Fm-3m Cu (110) deposited on C2/c SrAl4O7 (001); ML-r²SCAN+rVV10 with HSE06 band edges (remark: this method failed a lab check); E_c − E_F at the interface: 2.14 eV